ML-r2SCAN meta-GGA gives amorphous SiO2/HfO2 with an oxide layer of Ho, at 3.6×10¹⁴ cations/cm² (remark: a learned potential made the glass; this method failed a lab check; the HfO2 is largely crystalline) a threshold shift of -0.34 V. ML-r2SCAN meta-GGA predicts that monoclinic SrTl$_3$Zn$_{15}$Ga (#4) has a plasma frequency of 4.3 eV. ML-HSE06 hybrid DFT gives the (110) surface of monoclinic Sr$_2$Zr$_3$O$_8$ (#12) (from the bulk band edges) an ionization energy of 6.7 eV. ML-r2SCAN meta-GGA gives the (111) surface of orthorhombic LaSiSb (#63) a surface energy of 0.7 J/m². ML-r2SCAN meta-GGA gives Mo$_5$Si$_3$ on top of GaSb(110) an interface energy of 1.5 J/m². ML-r2SCAN+rVV10 predicts that the (010) surface of Cs4Pr4Hg4S9O3 (Cmcm) (remark: 4f levels left out) has an ionization energy of 3.4 eV. ML-HSE06 hybrid DFT predicts that tetragonal YbTi$_3$TaO$_{10}$ (#123) has a formation energy of -3.2 eV per atom. ML-r2SCAN meta-GGA gives the (211) surface of tetragonal Pd$_2$AuPb (#123) a work function of 4.4 eV. ML-r2SCAN meta-GGA predicts that amorphous Ni–P–N (61 at.% Ni, 17 at.% P and 22 at.% N) (remark: a learned potential made the glass) has a formation energy of -0.1 eV/atom. ML-r2SCAN+rVV10 gives trigonal BiAuSnTe$_4$ (#164) an estimated band gap of 0.0 eV. ML-r2SCAN+rVV10 predicts that trigonal UV$_2$O$_7$(SeO$_3$) (#143) has an electron effective mass of 11 electron masses. ML-HSE06 hybrid DFT predicts that triclinic SrBaWO$_5$ (#1) has an estimated band gap of 4.3 eV. ML-GW (G0W0@r2SCAN) gives Fe(OH)F2 (I41/amd) an estimated band gap of 4.5 eV. ML-r2SCAN meta-GGA predicts that the (310) surface of orthorhombic V$_2$Co (#63) has a work function of 4.2 eV. ML-r2SCAN meta-GGA gives a neutral V vacancy in V3Ta (P42/n) (V-rich) a formation energy of 2.7 eV. ML-r2SCAN with HSE06's shift predicts that amorphous ScZrSrO$_x$ (Sc:Zr:Sr = 62:21:17) (remark: a learned potential made the glass; this method failed a lab check) has an estimated Tauc gap of 5.3 eV. ML-r2SCAN+rVV10 gives amorphous Si53Al34Ca13 oxynitride with 6% N (remark: a learned potential made the glass) a Young's modulus of 90 GPa. ML-RPBE gives the (112) surface of tetragonal InAu (#123) an adsorption energy of HCOO by RPBE of -0.7 eV. ML-r2SCAN meta-GGA gives tetragonal Y$_2$FeW$_4$Ge$_3$ (#115) a shear modulus of 70 GPa. ML-r2SCAN+rVV10 gives 1L ZrNCl supported on ZrTe$_2$ a unrelaxed work of separation of 0.2 J/m². ML-r2SCAN meta-GGA gives the (110) surface of orthorhombic LiGaGeO$_4$ (#74) an ionization energy of 6.6 eV. ML-r2SCAN+rVV10 predicts that trigonal FeCrTe$_2$ (#164) has a formation energy of -0.2 eV per atom. ML-HSEsol predicts that monoclinic MgAl$_2$Ru$_2$C$_4$ (#14) has an estimated band gap of 0.0 eV. ML-r2SCAN+rVV10 with HSE06 band edges predicts that the Au(110)/CaF$_2$(111) interface (remark: this method failed a lab check) has an electron barrier of 4.3 eV.